Estimates, from a fitted model

Columns: ML-estimated Debye temperature Θ_D [K]; ML-estimated thermal conductivity λ [W/(m K)]; ML-estimated ΔH_f [eV per atom]; ML-estimated modulus of compression [GPa]; ML-estimated melting point [K]
pyrochlore Ir2La2O7 | 402 3.3 -2.3 183 1874
CeMoTa2 | 188 15 -0.03 124 1773
ZnFeRu2Sb2 | 309 9 -0.20 128 1332
Re0.87Fe0.13 | 387 27 -0.02 362 2726
LaAgZn2Se4 | 223 0.78 -1.1 55 1368
BaVSi3 | 420 3.6 -0.44 82 1599
hexagonal YSnPd [P-62m, no. 189] | 273 16 -1.0 98 1765
Sr3Mg7Fe18GeAs20 | 293 2.3 -0.47 72 1403
Al0.8Ga0.2 | 371 120 -0.04 76 710
BaPdBi | 160 9 -0.9 50.1 1236
Rb3Tl4Zn3PF24 | 218 1.0 -2.4 36.0 819
SrSn3 | 196 13 -0.49 40.4 940
tetragonal CaRuSn3 [I4mm, no. 107] | 216 7.0 -0.45 72 1200
Zn3Bi2 | 158 1.8 -0.02 46.4 727
Ni1.3Au0.7 | 285 62 0.02 179 1420
cubic Eu0.85Ir3.99Ni0.01P12 [Im-3, no. 204] | 400 9 -0.76 171 1729
Y4P6Se15 | 206 2.0 -0.9 32.9 1051
Pb1.74Bi0.26Pd | 157 14 -0.27 75 781
Sr0.8Ca0.2Pd3As | 222 14 -0.76 100 1383
LaCoAl2 | 311 12 -0.49 80 1345
Zr2Ni0.78Fe0.22 | 224 7.4 -0.33 106 1331
LuFe2B2C | 435 15 -0.46 190 1952
VC0.264N0.616 | 766 24 -1.0 290 2483
V5IrN2 | 508 15 -0.9 275 2172